compound, method, remark, work per unit area to separate the interface into two free surfaces [J m-2]
"film of rhombohedral GeTe(11-20) on BaO(100), fit 2", ML-r²SCAN+rVV10, this method failed a lab check, 0.53
Pnma Ni2Si(101) on C2/c VS4(11-1), ML-r²SCAN+rVV10, this method failed a lab check, 1.56
Pnma Pt3Ge2(001) on P31c Si3N4(10-10), ML-r²SCAN+rVV10, this method failed a lab check, 2.10
C2/m MgV2O6(001) on C2/m Ga2O3(100), ML-r²SCAN+rVV10, this method failed a lab check, 1.05
film of Nb6C5(11-1) on tetragonal ZrO2(100), ML-r²SCAN+rVV10, this method failed a lab check, 2.17
film of TiRu(111) on FeBO3(0001), ML-r²SCAN+rVV10, this method failed a lab check, 2.55
film of MoP(10-11) on CaIn2P2(10-10), ML-r²SCAN+rVV10, this method failed a lab check, 1.42
F-43m ZnSe(100) on P63/mmc Ti2GaN(10-10), ML-r²SCAN+rVV10, this method failed a lab check, 1.14
film of NaCl(100) on ErSb(100), ML-r²SCAN+rVV10, this method failed a lab check, 0.45
"Fm-3m PbSe(111) on F-43m ZnS(111)A, fit 2", ML-r²SCAN+rVV10, this method failed a lab check, 0.53
R-3m LiRhO2(0001) on I-42d CdSnAs2(110), ML-r²SCAN+rVV10, this method failed a lab check, 0.59
film of Co2MnGa(110) on ZnTe(110), ML-r²SCAN+rVV10, this method failed a lab check, 1.65
film of PtAl(111) on PdCu3(110), ML-r²SCAN+rVV10, this method failed a lab check, 3.82
"film of SnS(100) on Si(100), fit 4", ML-r²SCAN+rVV10, this method failed a lab check, 1.00
film of Mo2C(111) on NbO(100), ML-r²SCAN+rVV10, this method failed a lab check, 4.51
"film of Ag(100) on RhTe(10-10), fit 2", ML-r²SCAN+rVV10, this method failed a lab check, 1.37
film of Sc2S3(001) on Sm2O2S(01-11), ML-r²SCAN+rVV10, this method failed a lab check, 0.99
film of CaAg(010) on rhombohedral GeTe(11-20), ML-r²SCAN+rVV10, this method failed a lab check, 1.40
film of RbCl(100) on Ti2GaC(0001), ML-r²SCAN+rVV10, this method failed a lab check, 0.98
film of Sn(101) on Ag3Sn(100), ML-r²SCAN+rVV10, this method failed a lab check, 1.26
film of GaP(110) on BaCu2O2(100), ML-r²SCAN+rVV10, this method failed a lab check, 0.87
film of CaO(100) on ThO2(111), ML-r²SCAN+rVV10, this method failed a lab check, 0.77
Fm-3m VN(100) on P21/c ZrO2(110), ML-r²SCAN+rVV10, this method failed a lab check, 1.29
film of MgSc2S4(100) on ZrSe2(0001), ML-r²SCAN+rVV10, this method failed a lab check, 0.24